Surrogate-model predictions

| Formula | Functional | Remark | Work of separation [J/m²] |
|---|---|---|---|
| Tc(10-10)/Ru5Si3(110) | ML-r2SCAN+rVV10 | - | 4.76 |
| Cu(100)/K2HgO2(001) | ML-r2SCAN+rVV10 | this method failed a lab check: work of separation | 0.42 |
| TiB2(0001)/Rb2PtS2(001) | ML-r2SCAN+rVV10 | this method failed a lab check: work of separation | 0.74 |
| R-3m NaRhO2(0001) on P3221 SiO2(10-10) | ML-r2SCAN+rVV10 | - | 1.59 |
| Si(100)/Ba2PbO4(001) | ML-r2SCAN+rVV10 | - | 2.41 |
| δ-NbN(100)/Al(110) | ML-r2SCAN+rVV10 | - | 1.42 |
| BaPd(010)/TaAs2(10-1) | ML-r2SCAN+rVV10 | - | 1.52 |
| Fm-3m Pt(111) on P4/nmm BaHBr(001) | ML-r2SCAN+rVV10 | this method failed a lab check: work of separation | 0.78 |
| Cd(0001) on SrHfO3(001) (orthorhombic perovskite structure) | ML-r2SCAN+rVV10 | this method failed a lab check: a work of adhesion's change between two substrates | 0.66 |
| CoSi(100)/ThRh3(100) | ML-r2SCAN+rVV10 | - | 4.57 |
| PbSe(100)/ZrS2(0001) | ML-r2SCAN+rVV10 | - | 0.37 |
| PbI2(0001) [4H polytype]/Rb2Se3(110) | ML-r2SCAN+rVV10 | - | 0.2 |
| AgTaF6(001)/ScTaO4(010) | ML-r2SCAN+rVV10 | - | 1.01 |
| Pnma GeSe(001) on R-3m Sb2Te2Se(0001) | ML-r2SCAN+rVV10 | - | 0.24 |
| R-3m Sb(0001) on Imm2 Cu2SnTe3(101) | ML-r2SCAN+rVV10 | - | 0.5 |
| Au(110)/AlTi4N3(0001) | ML-r2SCAN+rVV10 | - | 4.21 |
| NiSb(10-11)/GaAs(100) | ML-r2SCAN+rVV10 | this method failed a lab check: work of separation | 1.74 |
| P6/mmm YSi2(10-10) on P63/mmc WSe2(0001) | ML-r2SCAN+rVV10 | this method failed a lab check: work of separation | 0.33 |
| SiSe2(010)/CsGeI3(11-20) | ML-r2SCAN+rVV10 | - | 0.16 |
| In(101)/LiYF4(101) | ML-r2SCAN+rVV10 | this method failed a lab check: a work of adhesion's change between two substrates | 0.29 |
| BaZrO3(110)/RbBr(110) | ML-r2SCAN+rVV10 | - | 0.5 |
| YGe3(010)/YPd3(100) | ML-r2SCAN+rVV10 | - | 3.45 |
| P63/mmc Os(0001) on P42/mnm SnO2(100) | ML-r2SCAN+rVV10 | this method failed a lab check: work of separation | 1.89 |
| Cmcm YSi(111) on Fm-3m CsF(100) | ML-r2SCAN+rVV10 | this method failed a lab check: work of separation | 0.63 |